Approximate values from a learned model (not first-principles results).

Calculations on the TiCr2/H-terminated diamond (110) metal-semiconductor junction with ML-r2SCAN with HSE06 band edges (remark: this method failed a lab check) yield a φ_Bn of 4.61 eV.
With ML-r2SCAN meta-GGA, we obtain for MgScCrSe4 (Imma) (remark: without LO-TO splitting) a highest optical phonon frequency at Γ of 310 cm-1.
With ML-r2SCAN+rVV10, we obtain for C28H40O2 (#2) a shear modulus of 5.5 GPa.
With ML-HSE06 hybrid DFT, we obtain for a S-site vacancy in Zn4B2S6O25 (#147) (remark: further charges may be stable) a (0/+1) defect level above the top of the valence band of 2.44 eV.
With ML-r2SCAN+D3, we obtain for amorphous antimony-tellurium-selenium (21 at.% Sb, 36 at.% Te and 43 at.% Se) (remark: a learned potential made the glass) a formation energy per atom of -0.03 eV per atom.
Calculations on Li3Tl4CuGe4S12 (P21/c) with ML-r2SCAN meta-GGA yield an estimated band gap of 1.94 eV.
Calculations on Sn2H8CuMoI2O4 (#14) with ML-r2SCAN+rVV10 yield a conduction-band effective mass of 2.40 m₀.
Calculations on LuIn(GaO3)2 (#148) with ML-DD-r2SCANH with spin-orbit coupling yield an estimated band gap of 5.43 eV.
Calculations on the PtGe (011) [Pnma]/Cu2CdGeTe4 (110) [I-42m] interface with ML-r2SCAN+rVV10 with HSE06 band edges (remark: this method failed a lab check) yield a φ_Bn of 0.22 eV.
Calculations on amorphous Sc21.9Ge8.8Y8.8B4.4O28.1N28.1 with ML-r2SCAN meta-GGA (remark: a learned potential made the glass) yield a static dielectric constant ε_0 of 19.1.
Calculations on the (211) CaMn4P12 surface (#204) with ML-RPBE yield a H adsorption energy (RPBE) of -0.19 eV.
Calculations on a Se-site vacancy in Ca5In2Se2S6 (#164) with ML-r2SCAN with HSE06 band edges (remark: further charges may be stable) yield a (0/+1) defect level above the top of the valence band of 0.89 eV.
With ML-HSE06+D3, we obtain for SrGa2Te4 (#97) an estimated band gap of 0.99 eV.
Calculations on the (041) YCu4P2 surface (#65) with ML-r2SCAN meta-GGA yield a work function of 4.16 eV.
With ML-r2SCAN meta-GGA, we obtain for Nd2B4O9 (P-1) an isotopically pure average lattice thermal conductivity at room temperature (r2SCAN, BTE) of 5.9 W m⁻¹ K⁻¹.
Calculations on KYMg4Se6 (P-3m1) with ML-r2SCAN meta-GGA (remark: without LO-TO splitting) yield a highest optical phonon frequency at Γ of 327 cm-1.